formula & functional & remark & work of interfacial separation per unit area [J m⁻²] \\
\hline
Mo-terminated Mo$_2$B(001)/Pb(111) interface & ML-r²SCAN+rVV10 & this method failed a lab check & 2.60 \\
BaO(110)/In(101) interface & ML-r²SCAN+rVV10 & this method failed a lab check & 1.11 \\
AlF$_3$(11$\bar{2}$0)/Na(110) interface & ML-r²SCAN+rVV10 & this method failed a lab check & 0.48 \\
Li$_2$O(111)/Pb(111) interface & ML-r²SCAN+rVV10 & this method failed a lab check & 0.36 \\
CoAl(110) on OsB2(110) (ruthenium diboride structure) & ML-r²SCAN+rVV10 & this method failed a lab check & 4.02 \\
LaScO$_3$(001)/Co(0001) interface & ML-r²SCAN+rVV10 & this method failed a lab check & 1.55 \\
Ti$_2$N(111)/Ce(001) interface & ML-r²SCAN+rVV10 & this method failed a lab check & 2.51 \\
ε-TaN-structured TaN(11$\bar{2}$0)/Pd(001) interface & ML-r²SCAN+rVV10 & this method failed a lab check & 2.69 \\
Sc$_2$O$_3$(110)/Mg(0001) interface & ML-r²SCAN+rVV10 & this method failed a lab check & 0.82 \\
Tl(0001) on MoO2(010) (tugarinovite structure) & ML-r²SCAN+rVV10 & this method failed a lab check & 0.64 \\
MoN(10$\bar{1}$1)/K(110) interface & ML-r²SCAN+rVV10 & this method failed a lab check & 1.08 \\
KMgF$_3$(110)/Cr(110) interface & ML-r²SCAN+rVV10 & this method failed a lab check & 0.92 \\
tungsten carbide-structured TaN(10$\bar{1}$0)/CuPd(110) interface & ML-r²SCAN+rVV10 & this method failed a lab check & 2.29 \\
corundum-structured Al$_2$O$_3$(0001)/CuAu(101) interface & ML-r²SCAN+rVV10 & this method failed a lab check & 1.07 \\
WO$_3$($\bar{1}$01)/Tl(0001) interface & ML-r²SCAN+rVV10 & this method failed a lab check & 0.63 \\
Co(0001) on Si-ended Mo5Si3(110) (W5Si3 structure) & ML-r²SCAN+rVV10 & this method failed a lab check & 3.77 \\
baddeleyite-structured ZrO$_2$(001)/Sb(0001) interface & ML-r²SCAN+rVV10 & this method failed a lab check & 0.41 \\
Si-terminated V$_3$Si(111)/Os(0001) interface & ML-r²SCAN+rVV10 & this method failed a lab check & 4.80 \\
β-silicon nitride-structured Si$_3$N$_4$(0001)/Cd(0001) interface & ML-r²SCAN+rVV10 & this method failed a lab check & 0.79 \\
Fe(110) on WB(112) (α-MoB structure) & ML-r²SCAN+rVV10 & this method failed a lab check & 4.62 \\
TiN(001) on VC(110) (rock salt structure) & ML-r²SCAN+rVV10 & this method failed a lab check & 3.04 \\
SrF$_2$(111)/Pt(111) interface & ML-r²SCAN+rVV10 & this method failed a lab check & 0.53 \\
Ni$_2$B(112)/V(110) interface & ML-r²SCAN+rVV10 & this method failed a lab check & 5.16 \\
MoB(112)/Ir(001) interface & ML-r²SCAN+rVV10 & this method failed a lab check & 5.35 \\
LiGaO$_2$(100)/Al(111) interface & ML-r²SCAN+rVV10 & this method failed a lab check & 1.88 \\
VC(001)/Li(110) interface & ML-r²SCAN+rVV10 & this method failed a lab check & 1.95 \\
TiAl-terminated Ti$_3$AlN(001)/CuPd(110) interface & ML-r²SCAN+rVV10 & this method failed a lab check & 3.92 \\
YSi(010)/Rh(111) interface & ML-r²SCAN+rVV10 & this method failed a lab check & 3.70 \\
Ta$_2$B(101)/Ni(001) interface & ML-r²SCAN+rVV10 & this method failed a lab check & 5.07 \\
ZrN(001)/K(110) interface & ML-r²SCAN+rVV10 & this method failed a lab check & 0.46 \\
CuPd(110) on Ta2C(01−11) (anti-CdI2 structure) & ML-r²SCAN+rVV10 & this method failed a lab check & 3.81 \\
Li$_2$SiO$_3$(100)/Pb(111) interface & ML-r²SCAN+rVV10 & this method failed a lab check & 0.30 \\